Estimated by a model fitted to DFT

estimated r2SCAN+rVV10 run on TaNi2(110) [I4/mmm] on top of V2AlC(0001) [P6_3/mmc] finished: separation work = 5.14 J/m2
estimated r2SCAN+rVV10 run on Ir(001)/Ti-terminated Ti2AlC(0001) interface (remark: this method has passed no lab check, and failed one on pairs that react) finished: ideal work of separation (W_sep) = 6.98 J/m2
estimated r2SCAN+rVV10 run on P63/mmc Ti2InN(0001) on Pmmn Cu3Sn(100) finished: separation work = 3.68 J/m2
estimated r2SCAN+rVV10 run on TaNi3(100) [Pmmn] on top of Pd20Te7(11-20) [R-3] finished: separation work = 3.28 J/m2
estimated r2SCAN+rVV10 run on Dy(0001) [P6_3/mmc] on top of TaN(100) [Fm-3m] finished: separation work = 2.88 J/m2
estimated r2SCAN+rVV10 run on La(001)/Ni2B(101) interface (remark: this method has passed no lab check, and failed one on pairs that react) finished: ideal work of separation (W_sep) = 3.46 J/m2
estimated r2SCAN+rVV10 run on Sn(110) [I4_1/amd] on top of CaMg2Sb2(0001) [P-3m1] (remark: this method failed a lab check: work of separation) finished: separation work = 0.7 J/m2
estimated r2SCAN+rVV10 run on Fm-3m Co(111) on Pnma Pd3B(010) finished: separation work = 2.76 J/m2
estimated r2SCAN+rVV10 run on P-3m1 TiSe2(0001) on P4/nmm LaCuOSe(101) (remark: this method failed a lab check: work of separation) finished: separation work = 0.61 J/m2
estimated r2SCAN+rVV10 run on NiAl(110)/Sr-terminated SrMoO3(001) interface (remark: this method has passed no lab check, and failed one on pairs that react) finished: ideal work of separation (W_sep) = 1.21 J/m2
estimated r2SCAN+rVV10 run on PrScO3(001) [Pnma] on top of BaTiO3(110) [P4mm] finished: separation work = 2.82 J/m2
estimated r2SCAN+rVV10 run on SrZrO3(010) [Pnma] on top of CdSnP2(100) [I-42d] finished: separation work = 0.7 J/m2
estimated r2SCAN+rVV10 run on CoPt(101) [P4/mmm] on top of LiBr(100) [Fm-3m] (remark: this method failed a lab check: work of separation) finished: separation work = 0.44 J/m2
estimated r2SCAN+rVV10 run on P63mc Ru7B3(0001) on Pm-3m TiRu(111) finished: separation work = 5.06 J/m2
estimated r2SCAN+rVV10 run on Ir(111) [Fm-3m] on top of Ga2Te5(100) [I4/m] (remark: this method failed a lab check: work of separation) finished: separation work = 1.71 J/m2
estimated r2SCAN+rVV10 run on Zr(10-11) [P6_3/mmc] on top of TiN(100) [Fm-3m] finished: separation work = 3.47 J/m2